1. UNi8Pt6Rh2 [R-3c]: ML-r2SCAN meta-GGA daylight through a 10 nm film 17 %
2. Y10PdAl3 [P63/mmc]: ML-r2SCAN meta-GGA unscreened plasma energy of free electrons 1.5 eV
3. Ca2NBr [R-3m]: ML-HSE06 hybrid DFT birefringence 0.04
4. La8RhPt5 [I-4]: ML-MS2 density 10 g/cm³
5. Mg3Zn9CoCu9Pd [P2_1/c, monoclinic]: ML-r2SCAN meta-GGA daylight through a 10 nm film 26 %
6. VFeBi9B6Te8 [P1]: ML-r2SCAN+rVV10 width of hyperbolic range 0.00 eV
7. SrAu2MgLa [P2_1/m, monoclinic]: ML-r2SCAN+rVV10 longitudinal sound speed 3.0 km/s
8. film of tetragonal InGaAs2(100) [zincblende (110)] on rhombohedral Al2O3(01-12): ML-r2SCAN+rVV10 with HSE06 band edges conduction offset (film less substrate) -3.9 eV
9. Ca2InSbS5 [Cmc2_1, orthorhombic]: ML-r2SCAN+rVV10 shifted to the HSE06 gap estimated onset above band gap 0.58 eV
10. ZrTi2CoCuSe5 [Imma, orthorhombic]: ML-r2SCAN meta-GGA interband ε2 (5 eV) 7.7
11. Ca2MgS3 [P-3m1, trigonal]: ML-r2SCAN meta-GGA electron mass (in the ab plane) 0.4 m_e
12. CoMnNpO6 [P42nm], at 300 K: ML-r2SCAN+U tunnelling percent of conductivity 3